About these data: all values are estimated by a machine-learned model of the named method and are neither calculated nor measured. Some random noise has been added.

The surrogate HSE06 value of the binding energy (energy released when two neutral defects form a neutral pair) for Zr at an interstitial site in the first coordination shell of Ti occupying one Zn site in ZnS (F-43m) is 1.13 eV.
In the case of the F_N substitutional defect next to a single S atom replacing N in wurtzite GaN, the neutral-pair binding energy from surrogate HSE06 is 0.37 eV.
The short answer is that the surrogate HSE06 pair dissociation energy (energy needed to split the neutral pair into isolated neutral defects) for a complex of a single Sr atom replacing Al and one Au atom in an interstitial position at nearest-neighbour separation in rhombohedral LaAlO3 is 2.0 eV.
Result for the nearest-neighbour configuration of an interstitial Cu atom and the Zn_W substitutional defect in bulk 2H-WSe2 (remark: all defects neutral), surrogate HSE06 level, pair binding energy: 1.38 eV.
For a complex of the P-on-Te substitution and Cr at a site normally held by Cd at nearest-neighbour separation in zinc-blende CdTe, the surrogate HSE06 neutral complex binding energy is about 2.23 eV.
Modelling N on the O sublattice and As occupying one O site in adjacent positions in the rutile TiO2 lattice with surrogate HSE06, one finds that the pair dissociation energy (energy needed to split the neutral pair into isolated neutral defects) is 1.3 eV.
